Sc3POMo (#11)
functional: ML-DFT (r2SCAN)
Im ε_inter at ħω = 1.5 eV: 15.8

Ag2Sc2Ge2Te3S3 (#5)
functional: ML-r²SCAN shifted to the HSE06 gap
ideal solar cell efficiency η (thickness L = 0.5 μm, direct absorption): 21.9 %

Au2RbCs3P2 (#6)
functional: ML-r²SCAN+rVV10
ΔHf (incl. SOC): -0.57 eV per atom

Sr4Bi3 (I-43d)
functional: ML-r²SCAN+rVV10
Fermi-level density of states g(EF) in the presence of SOC: 0.76 per eV per atom

AgNiSrGe2 (#119)
functional: ML-DFT (r2SCAN)
bulk modulus under hydrostatic loading: 78 GPa

V2Si3Te (#99)
functional: ML-DFT (r2SCAN)
total magnetic moment per atom: 0.000 μB/atom

CoCr5C4 (#194)
functional: ML-DFT (PBEsol)
abs(P(EF)): 1.7 %

Zr3CaN4 (#139)
functional: ML-DFT (PBEsol)
D(EF): 0.225 per eV per atom